# A fitted model's guesses for known or invented materials (not calculations)

Pd₃MgRu₂ in P-6m2, hexagonal was studied in ML-r2SCAN, quasi-harmonic to first order, where its mean linear thermal expansion coefficient at room temperature from r2SCAN equals 11.4 ppm/°C.
ZnAlAsS in Pmm2, orthorhombic was studied in ML-r2SCAN+rVV10, quasi-harmonic to first order, where its mean linear thermal expansion coefficient at room temperature from r2SCAN equals 6.3 ppm/°C.
Within ML-r2SCAN, Na₆GaBiRh₄O₁₂ in P1, triclinic is found to have an average linear thermal expansion coefficient at room temperature of 11.2 ppm/°C.
Ca₃SiO₅ (tricalcium silicate) in I4/mcm, tetragonal was studied in ML-r2SCAN, where its average linear thermal expansion coefficient at room temperature equals 12.9 ppm/°C.
Within ML-r2SCAN, quasi-harmonic to first order, Rb2BeSiO4 in P63mc is found to have a mean linear thermal expansion coefficient at room temperature from r2SCAN of 12.8 ppm/°C.
Within ML-r2SCAN, quasi-harmonic to first order, TiMnSi₄ in F222, orthorhombic is found to have a mean linear thermal expansion coefficient at room temperature from r2SCAN of 9.7 ppm/°C.
Ba₂Al₆CdO₁₂ in Pnma, orthorhombic was studied in ML-r2SCAN, where its average linear thermal expansion coefficient at room temperature equals 7.0 ppm/°C.
Within ML-r2SCAN, quasi-harmonic to first order, Sc₄RhTe in P-31m, trigonal is found to have a mean linear thermal expansion coefficient at room temperature from r2SCAN of 12.6 ppm/°C.